Surrogate-model predictions for possibly hypothetical materials (not calculations)

At the ML-r²SCAN+rVV10 level, H13C11N12Cl3O4 (C2/c) shows an estimated lowest direct energy gap with spin–orbit effects of 2.8 eV.